Machine-learned estimates follow: all values approximate what the named method would give, and none is a calculation or measurement. Some random noise has been added.

For reference, the ML-HSE06 pair binding energy for a pair of adjacent defects in Si comprising one Ge atom in place of a host Si atom and an extra Cr atom between lattice sites (remark: all defects neutral) is about 0.3 eV.
For the interstitial detachment energy (cost of moving the added interstitial far from the cluster, all species neutral) for the complex formed when the Mn interstitial joins the vacancy-dopant cluster Bi2V in germanium, the ML-HSE06 value is 2.3 eV.
For the interstitial-to-cluster binding energy of an interstitial Hf atom attached to the B3V cluster in silicon (remark: all defects neutral), ML-HSE06 yields about 4.88 eV.
Next is one Ru atom in an interstitial position bound to a vacancy with four Zn on neighbouring lattice sites in Ge (Fd-3m), where ML-HSE06 puts the attachment energy (one extra neutral interstitial joining a neutral cluster, positive if bound) at 2.2 eV.
Estimated binding energy for the N-on-Si substitution paired with the Sn_Ge substitutional defect at nearest-neighbour distance in SiGe (remark: all defects neutral) (ML-HSE06): 0.9 eV.
When a complex of substitutional W on the Ge site and substitutional Sc on the Si site at nearest-neighbour separation in SiGe, ordered as zinc blende (the real alloy is random) is treated with ML-HSE06, the neutral binding energy (referenced to the two isolated neutral defects, positive if pairing is favoured) is 1.6 eV.
